Neural-network predictions for materials that may not exist (not first-principles results).

Formula	Space group	System	Functional	Dissolution energy from the elemental solute [eV]
Mo	-	Au at infinite dilution	ML-r2SCAN	1.3
Rh	Fm-3m	dilute Ge solute	ML-r2SCAN	-0.8
Zr	P6₃/mmc, No. 194	Mo at infinite dilution	ML-r2SCAN	1.2
P	Cmce, No. 64	Ga at infinite dilution	ML-r2SCAN+rVV10	0.5
Ge	R3̄m, No. 166	Pd at infinite dilution	ML-r2SCAN+rVV10	0.3
Co	Fm3̄m, No. 225	Rh at infinite dilution	ML-r2SCAN	0.2
Cr	P6₃/mmc, No. 194	Mg at infinite dilution	ML-r2SCAN	1.2
Pt	-	Ti at infinite dilution	ML-r2SCAN	-4.1
Bi	R3̄m, No. 166	Ag at infinite dilution	ML-r2SCAN+rVV10	1.1
La	P6₃/mmc, No. 194	Sn at infinite dilution	ML-r2SCAN	-1.8